Machine-learning estimates, not calculations

With surrogate r²SCAN+rVV10, we obtain for the cubic silicon(100)/trigonal magnesium bromide (0001) interface a work of separation of 0.2 J/m².

Calculations on titanium aluminide (101) on a C-ended ditungsten carbide (110) substrate with surrogate r²SCAN+rVV10 (remark: this method has passed no lab check, and failed one on pairs that react) yield a work of separation of 3.7 J/m².

With surrogate r²SCAN+rVV10, we obtain for Zn(0001) on Li-ended LiAlO2(101) (γ-LiAlO2 structure) (remark: this method failed a lab check: a work of adhesion's change between two substrates) a work of separation of 0.6 J/m².

With surrogate r²SCAN+rVV10, we obtain for the hexagonal tantalum disulfide (0001)/MAX-phase V2GaC(0001) interface a work of separation of 3.2 J/m².